Within ML-HSE, a lithium-on-chromium antisite in Li<sub>2</sub>TiCrO<sub>6</sub> (R3) (remark: further charges may be stable) is found to have a transition level above valence band (+1/0) of 0.99 eV.